{"formula": "Na2MgH4", "sg": "I4/mmm", "xc": "ML-DFT (r2SCAN)", "remark": "without LO-TO splitting", "highest Γ-point phonon frequency [1/cm]": 1364}
{"formula": "ZnPdScF7", "sg": "P21212", "xc": "ML-DFT (r2SCAN)", "remark": "without LO-TO splitting", "highest Γ-point phonon frequency [1/cm]": 569}
{"formula": "ScTi6TaN8", "sg": "Fm-3m", "xc": "ML-DFT (r2SCAN)", "remark": "without LO-TO splitting", "highest Γ-point phonon frequency [1/cm]": 629}
{"formula": "Sr3Y3Ga2BS12", "sg": "P-6", "xc": "ML-DFT (r2SCAN)", "remark": "without LO-TO splitting", "highest Γ-point phonon frequency [1/cm]": 670}
{"formula": "CuAuF5", "sg": "P-1", "xc": "ML-DFT (r2SCAN)", "remark": "without LO-TO splitting", "highest Γ-point phonon frequency [1/cm]": 594}
{"formula": "Fe2W2MoO12", "sg": "P-1", "xc": "ML-r²SCAN+U", "remark": "without LO-TO splitting", "highest Γ-point phonon frequency [1/cm]": 1031}
{"formula": "Ba2Pu3O8", "sg": "C2/m", "xc": "ML-r²SCANh", "remark": "without LO-TO splitting", "highest Γ-point phonon frequency [1/cm]": 556}
{"formula": "ordered MgSe0.6S0.4", "sg": "P63/m", "xc": "ML-DFT (r2SCAN)", "remark": "without LO-TO splitting", "highest Γ-point phonon frequency [1/cm]": 377}